Formula	Functional	Remark	Elastic modulus (E) [GPa]
amorphous Hf44Zr38Ba18 oxide	ML-r2SCAN+rVV10	a learned potential made the glass	108
amorphous W64Ni36 at 1.783 g/cm³	ML-r2SCAN+rVV10	a learned potential made the glass	183
amorphous Ni80Pb20 oxide	ML-r2SCAN+rVV10	a learned potential made the glass	65
amorphous Fe60Al40 oxynitride with 42% N	ML-r2SCAN+rVV10	a learned potential made the glass	141
amorphous Fe82Ti18 oxide	ML-r2SCAN+rVV10	a learned potential made the glass	106
amorphous tantalum zirconium oxide (Zr/(Ta+Zr) = 0.21)	ML-r2SCAN+rVV10	a learned potential made the glass	98
amorphous In–Sb–Te–Se (30 at.% In, 25 at.% Sb, 17 at.% Te and 28 at.% Se)	ML-r2SCAN+rVV10	a learned potential made the glass	30.0
amorphous Si47La22B19Ti12 oxide	ML-r2SCAN+rVV10	a learned potential made the glass	65